Learned estimates of DFT results for possibly hypothetical materials (not first-principles results):

ML-RPBE predicts that the (0001) surface of GaNb2S4 (R-3m, rhombohedral) has an OH adsorption energy (RPBE) of 1.0 eV.
ML-RPBE predicts that the (111) surface of metallic silver (Fm-3m, cubic) has a nitrogen adsorption energy calculated with the RPBE functional of 2.5 eV.
ML-RPBE predicts that the (001) surface of Ta2Nb3Mo3 (Immm) has a sulfur adsorption energy calculated with the RPBE functional of -3.0 eV.
ML-RPBE gives the (021) surface of N5TaTi4 (Cmmm, orthorhombic) an oxygen adsorption energy calculated with the RPBE functional of -1.1 eV.
ML-RPBE predicts that the (100) surface of BP3 (I-42d, tetragonal) has a CO adsorption energy (RPBE) of -0.8 eV.
an ML model of the study of adsorption in HSE06 (starting from r²SCAN+rVV10's structures) gives the (221) surface of Nb2RuB2 (Pnnm) a ΔE_S* (HSE06) of -2.9 eV.
ML-DFT (r2SCAN) gives the (100) surface of C11H18BNO5 (P21, monoclinic) a H adsorption energy (r2SCAN) of 0.8 eV.
ML-DFT (r2SCAN) predicts that the (100) surface of FeGaZn2 (I4/mmm, tetragonal) has a ΔE_CO* (r2SCAN) of -1.4 eV.
ML-RPBE predicts that the (010) surface of GeLa4Ni (C2/c, monoclinic) has a carbon adsorption energy calculated with the RPBE functional of 1.6 eV.
an ML model of the study of adsorption in HSE06 (starting from r²SCAN's structures) predicts that the (010) surface of RuIrHf8 (C222) has an energy of adsorption of CH3 from the Heyd–Scuseria–Ernzerhof (HSE06) functional of -0.3 eV.
ML-DFT (r2SCAN) predicts that the (103) surface of BeNi4Pt (P4/mmm, tetragonal) has a H adsorption energy (r2SCAN) of -0.7 eV.
ML-RPBE gives the (100) surface of Cu3MgTe4 (P-43m, cubic) a hydrogen adsorption energy calculated with the RPBE functional of 0.3 eV.
ML-DFT (r2SCAN) predicts that the (130) surface of Ba2Co3 (Cmcm, orthorhombic) has a Cl adsorption energy (r2SCAN) of -2.9 eV.
ML-RPBE predicts that the (010) surface of ScZr2Pt (Immm) has a nitrogen adsorption energy calculated with the RPBE functional of -2.9 eV.
ML-RPBE gives the (001) surface of C21Cl12Si2Zr28 (P-1, triclinic) a CH3 adsorption energy (RPBE) of 0.8 eV.
an ML model of the study of adsorption in HSE06 (starting from r²SCAN's structures) predicts that the (001) surface of La2Mn4Nb9O22 (P21, monoclinic) has a ΔE_H* (HSE06) of -0.5 eV.
ML-RPBE predicts that the (100) surface of Mg9Ni7Sn8 (F-43m, cubic) has a hydrogen adsorption energy calculated with the RPBE functional of -0.3 eV.
ML-RPBE predicts that the (10-11) surface of Cr2Fe3N (P63/mmc) has an oxygen adsorption energy calculated with the RPBE functional of -1.4 eV.
an ML model of the study of adsorption in HSE06+D4 (starting from r²SCAN's structures) predicts that the (10-11) surface of Al9Ga4La2Nb3 (P-6m2, hexagonal) has an adsorption energy ΔE_N calculated with HSE06+D4 of -1.7 eV.
ML-DFT (r2SCAN) predicts that the (001) surface of RuHfMn2 (Amm2) has an O adsorption energy (r2SCAN) of -2.2 eV.
an ML model of the study of adsorption in HSE06 (starting from r²SCAN's structures) predicts that the (001) surface of CoPo4Sc (C2/m, monoclinic) has a ΔE_H* (HSE06) of 0.4 eV.
an ML model of the study of adsorption in HSE06+D4 (starting from r²SCAN's structures) gives the (100) surface of K3N8Ta4 (P-4, tetragonal) an adsorption energy ΔE_N calculated with HSE06+D4 of 0.3 eV.
an ML model of the study of adsorption in HSE06+D4 (starting from r²SCAN's structures) gives the (100) surface of Al2Sc (Cmcm, orthorhombic) an adsorption energy ΔE_S calculated with HSE06+D4 of -3.0 eV.
ML-BEEF-vdW, on RPBE's structures gives the (116) surface of CuSe2Zr (I-42d, tetragonal) a ΔE_ads of H* (DFT, BEEF-vdW) of -0.2 eV.
ML-DFT (r2SCAN) predicts that the (105) surface of YPtAu2 (I4/mmm) has a ΔE_H2O* (r2SCAN) of -0.9 eV.
ML-RPBE predicts that the (001) surface of Ce3InMn6Si37Y16 (Pmm2, orthorhombic) has a hydrogen adsorption energy calculated with the RPBE functional of -0.2 eV.
ML-RPBE gives the (001) surface of B4C6Cr14Ni6V3 (P4/nmm, tetragonal) a hydrogen adsorption energy calculated with the RPBE functional of -0.3 eV.
ML-DFT (r2SCAN) gives the (100) surface of ZrTa3C4 (Pm-3m) a H adsorption energy (r2SCAN) of 0.0 eV.
ML-RPBE gives the (11-1) surface of CrFe2Se4 (Cm, monoclinic) a hydrogen adsorption energy calculated with the RPBE functional of 0.3 eV.
ML-DFT (r2SCAN) gives the (201) surface of Ca3Pd2Pt (P4/mmm, tetragonal) a H adsorption energy (r2SCAN) of -0.6 eV.
ML-RPBE gives the (100) surface of rubidium metatitanate (P-1, triclinic) a nitrogen adsorption energy calculated with the RPBE functional of 2.5 eV.
ML-DFT (r2SCAN) predicts that the (1-10) surface of B3CuGeSi4Ti9 (P1, triclinic) has a H adsorption energy (r2SCAN) of -1.1 eV.